Estimated by a model fitted to DFT

crystal; space group; system; method; remark; result
4H-SiC; P63mc; potassium interstitial beside an As_Si substitution; ML-HSE06; -; reaction energy gain for As_Si(+1) + K_i(+1) + 2 e⁻ → As_Si–K_i(0) 0.27 eV
α-Al2O3; R-3c; nearest-neighbor pair of interstitial O and a Ni atom at an interstitial site; ML-HSE06; shallow levels aren't counted; distance of the +1/0 level below the conduction band 4.71 eV
wurtzite GaN; -; W on the Ga sublattice and the Li-on-Ga substitution side by side; surrogate HSE06; -; binding energy of the neutral pair 5.18 eV
diamond-cubic silicon; -; vacancy-mediated vanadium diffusion on the Si sublattice, q=+2; estimated HSE; -; migration barrier 1.85 eV